Compound; Symmetry; System; Theory; E_m [eV]
TiB (titanium monoboride); Pnma; B vacancy migration, path: the easiest; ML-r²SCAN on a learned potential's paths; 1.79
WBiBaNaO6; P63; Bi vacancy migration, ion charge: 1, path: the easiest; ML-HSE06 on a learned potential's paths; 1.72
Fe2Mo3B3; Cmcm; B_i migration, path: the easiest; ML-r²SCAN on a learned potential's paths; 1.73
NbHoB4; Pbam; B_i migration, path: the easiest; ML-r²SCAN on a learned potential's paths; 0.62
As2S3 (diarsenic trisulfide); Pnma; S vacancy migration, ion charge: -2, path: the easiest; ML-HSE06 on a learned potential's paths; 0.61
TlK2Rb3F6; C2/m; F_i migration, ion charge: -1, path: the easiest; ML-HSE06 on a learned potential's paths; 0.31
SnSr6O8; Fm-3m; Sr_i migration, ion charge: 2, path: the easiest; ML-HSE06 on a learned potential's paths; 2.70
Sc16S7; I-43m; S migration by the interstitial mechanism, path: the easiest; ML-r²SCAN on a learned potential's paths; 1.73